# Predictions of a model fitted to DFT for materials that may not exist (not first-principles results)

* tetragonal AlGeLiO$_{4}$ (I$\bar{4}$), (1 2 0) face: ML-r2SCAN ionization potential 6.9 eV
* tetragonal Cr$_{2}$Ga$_{4}$S$_{9}$ (P$\bar{4}$n2), (1 1 0) face: ML-r2SCAN+rVV10 ionization potential 5.9 eV
* triclinic C$_{17}$H$_{11}$BrN$_{2}$ (P$\bar{1}$), (0 1 $\bar{2}$) face: ML-r2SCAN+rVV10 ionization potential 5.5 eV
* triclinic Ca$_{4}$O$_{20}$Si$_{4}$SnTi$_{3}$ (P$\bar{1}$), (0 1 1) face: ML-r2SCAN ionization potential 6.8 eV
* monoclinic CuLaSeTe (P2$_{1}$/c), (1 1 $\bar{1}$) face: ML-r2SCAN+rVV10 ionization potential 4.8 eV
* cubic Bi$_{2}$O$_{12}$Si$_{3}$SnTe (P2$_{1}$3), (1 0 0) face: ML-r2SCAN ionization potential 6.3 eV
* tetragonal Ruddlesden–Popper Ca$_{3}$Mn$_{2}$O$_{7}$, (0 0 1) face: ML-r2SCAN ionization potential 4.3 eV
* orthorhombic Ca$_{2}$Ni$_{11}$O$_{13}$ (Immm), (0 1 1) face: ML-r2SCAN+U ionization potential 4.5 eV
* Al3VO7 (R3m), (11-26) surface: ML-r2SCAN ionization potential 7.3 eV
* tetragonal ordered MgTe$_{0.75}$Se$_{0.25}$ (P4/nbm), (0 0 1) face: ML-r2SCAN ionization potential 5.9 eV
* trigonal As$_{2}$CaZn$_{2}$ (P$\bar{3}$m1), (10$\bar{1}$1) face: ML-r2SCAN ionization potential 4.0 eV
* orthorhombic CdN$_{2}$Si (Pna2$_{1}$), (1 1 0) face: ML-r2SCAN ionization potential 4.7 eV
* monoclinic Al$_{2}$La$_{4}$O$_{9}$ (P2$_{1}$/c), (1 1 0) face: ML-r2SCAN ionization potential 4.9 eV
* tetragonal InNaP$_{2}$Sn (I$\bar{4}$), (1 3 0) face: ML-r2SCAN+rVV10 ionization potential 4.2 eV
* monoclinic CsO$_{8}$ScW$_{2}$ (C2/c), (0 0 1) face: ML-r2SCAN+rVV10 ionization potential 6.9 eV
* monoclinic BKO$_{8}$P$_{2}$Sr (Cc), (0 1 0) face: ML-r2SCAN ionization potential 6.3 eV